All results below come from a machine-learned surrogate that estimates what the named method would give; none is a calculation or measurement. Some random noise has been added.

What does ML-predicted HSE06 give for the total binding energy (energy released on assembling the neutral cluster from isolated neutral defects) of a dopant-vacancy complex of composition Be3CV in diamond-cubic Ge? about 1.73 eV.
The value we adopt for the ML-predicted HSE06 pairing energy (neutral pair from neutral constituents, isolated defects minus complex) of a sulfur–hydrogen defect pair (S_O–H_i) in ZnO is 0.3 eV.
Q: What is the ML-predicted HSE06 pair binding energy (positive if bound) for neutral pair from neutral constituents for Ni at an interstitial site complexed with Fe at an interstitial site in silicon? A: about 1.1 eV.
Next is interstitial Na at the interface of nickel disilicide on germanium(111) (remark: an idealized interface), where ML-predicted r2SCAN puts the best-site segregation energy at about -0.9 eV.
For the Te_Si substitutional defect at the interface of titanium on silicon(110) (remark: an idealized interface), the interface segregation energy (referenced to the dopant inside the semiconductor, negative if the best interface site attracts it) at the ML-predicted r2SCAN level of theory is about -2.1 eV.
The entry for a substitutional Te atom at the interface of silicon(110) with an overlayer of strontium monosilicide (remark: an idealized interface) records the ML-predicted r2SCAN interfacial segregation energy (energy at the preferred interface site, taking the semiconductor interior as zero) as -2.6 eV.
Using ML-predicted r2SCAN, we find that the work of separation for tin(100) on Nb-ended 211 MAX-structured Nb2AlC(0001) with a sheet density of 6.0e14 Si atoms per cm² between them (remark: not checked against measurements) is 1.7 J m-2.
Within ML-predicted r2SCAN, the work of separation (relaxed, with the impurity staying on whichever surface gives the lower energy) for a layer of rhodium(111) on a substrate of silica(111) (α-cristobalite type) with B at 12.4 atoms per nm² sandwiched between them (remark: not checked against measurements) comes to 1.0 J m-2.
With exchange and correlation described by ML-predicted r2SCAN, the segregation energy (best interface site versus semiconductor bulk, negative values favour pile-up) for Bi occupying one Si site located at the silicon(100)/amorphous lanthanum oxide boundary (remark: an idealized interface; a learned potential made the glass) is -0.1 eV.
